Compound	Functional	Remark	Gravimetric density [g/cm3]
amorphous Ta70Te19Zr11 oxide	ML-r²SCAN+rVV10	a learned potential made the glass	6.9
amorphous Al48Ge28Au24 oxide	ML-r²SCAN+rVV10	a learned potential made the glass	5.0
Si₀.₉₃La₀.₀₇O₀.₆₀₅N₀.₉₀₇ glass	ML-r²SCAN+rVV10	a learned potential made the glass	3.2
amorphous Cu68Fe20B12	ML-r2SCAN	a learned potential made the glass	8.3
(SiO₂)₀.₆₆₇(BaO)₀.₂₀₃(Al₂O₃)₀.₀₇₃(P₂O₅)₀.₀₅₆ glass	ML-r²SCAN+rVV10	a learned potential made the glass	3.0
Ge₂₂Se₆₇S₁₁ glass (at.%)	ML-r²SCAN+rVV10	a learned potential made the glass	3.9
(HfO₂)₀.₈₁₁(La₂O₃)₀.₀₇₂(B₂O₃)₀.₀₃₉(SiO₂)₀.₀₇₈ glass	ML-r²SCAN+rVV10	a learned potential made the glass	8.1
(HfO₂)₀.₆₆₇(Al₂O₃)₀.₁₈₇(Li₂O)₀.₁₄₇ glass	ML-r²SCAN+rVV10	a learned potential made the glass	6.9
(TeO₂)₀.₄₅₇(HfO₂)₀.₂₂₈(ZrO₂)₀.₂₂₈(Al₂O₃)₀.₀₈₇ glass	ML-r²SCAN+rVV10	a learned potential made the glass	5.9
(In₂O₃)₀.₆₅₃(MgO)₀.₂₄₈(GeO₂)₀.₀₉₉ glass	ML-r²SCAN+rVV10	a learned potential made the glass	6.3
Zr₀.₅Si₀.₅O₁.₅₀₅N₀.₃₃ glass	ML-r²SCAN+rVV10	a learned potential made the glass	4.0
amorphous In78Ga19Ag3 oxide	ML-r²SCAN+rVV10	a learned potential made the glass	6.6
(ZrO₂)₀.₇₈₉(SnO₂)₀.₁₅₈(Nb₂O₅)₀.₀₃₂(Ta₂O₅)₀.₀₂₁ glass	ML-r²SCAN+rVV10	a learned potential made the glass	5.7
Si₀.₈₉Al₀.₁₁O₀.₈₅₄N₀.₇₂₇ glass	ML-r²SCAN+rVV10	a learned potential made the glass	2.8
amorphous Sb23Ge10Se55Sn12	ML-r²SCAN+rVV10	a learned potential made the glass	5.2
(HfO₂)₀.₉₄₇(Lu₂O₃)₀.₀₅₃ glass	ML-r²SCAN+rVV10	a learned potential made the glass	9.5
(Ta₂O₅)₀.₅₁(La₂O₃)₀.₄₉ glass	ML-r²SCAN+rVV10	a learned potential made the glass	7.2
Al₃₀Te₄₆S₂₄ glass (at.%)	ML-r²SCAN+rVV10	a learned potential made the glass	4.3
As₂₅Sb₃Te₂₂Se₅₀ glass (at.%)	ML-r²SCAN+rVV10	a learned potential made the glass	4.8
amorphous Al83Te17 oxynitride with 37% N	ML-r²SCAN+rVV10	a learned potential made the glass	3.8
Co₇₇W₁₆B₇ glass (at.%)	ML-r2SCAN	a learned potential made the glass	11.1
amorphous Ta43Si34Hf23 oxide	ML-r²SCAN+rVV10	a learned potential made the glass	6.0
Ge₂₅Te₄₇Se₂₈ glass (at.%)	ML-r²SCAN+rVV10	a learned potential made the glass	5.0
(MgO)₀.₈₅₁(Ta₂O₅)₀.₁₀₃(La₂O₃)₀.₀₄₆ glass	ML-r²SCAN+rVV10	a learned potential made the glass	4.9
amorphous Si62Al24Hf8Ti6 oxide	ML-r²SCAN+rVV10	a learned potential made the glass	2.9
Ge₁₆Te₄₀Se₄₄ glass (at.%)	ML-r²SCAN+rVV10	a learned potential made the glass	4.9
amorphous Co68Al16Zr16	ML-r2SCAN	a learned potential made the glass	7.4
Zr₀.₇₄Si₀.₁₆Hf₀.₁O₁.₂₄N₀.₅₀₇ glass	ML-r²SCAN+rVV10	a learned potential made the glass	5.6
(SiO₂)₀.₅₉(WO₃)₀.₃₄(CaO)₀.₀₇ glass	ML-r²SCAN+rVV10	a learned potential made the glass	3.7
(In₂O₃)₀.₄₃₉(ZnO)₀.₄₃₂(GeO₂)₀.₁₂₉ glass	ML-r²SCAN+rVV10	a learned potential made the glass	6.4
(SiO₂)₀.₇₁(P₂O₅)₀.₂₉ glass	ML-r²SCAN+rVV10	a learned potential made the glass	2.4
(SiO₂)₀.₇₀₉(B₂O₃)₀.₁₆₃(GeO₂)₀.₁₂₈ glass	ML-r²SCAN+rVV10	a learned potential made the glass	2.3